Compound & Space group & Theory & Predicted VBM–CBM gap [eV] \\
\hline
Cs$_{4}$Fe$_{3}$AuAl$_{3}$H$_{18}$ & P$\bar{1}$ & ML-DD-r²SCANH with spin-orbit coupling & 4.12 \\